CoMn<sub>2</sub>Ru [Fmm2, orthorhombic] / ML-r2SCAN / incompressibility: 151 GPa
LaNb<sub>3</sub>O<sub>11</sub>Sr<sub>2</sub> [Immm, orthorhombic] / ML-HSE06 / ion-clamped dielectric constant: 4.29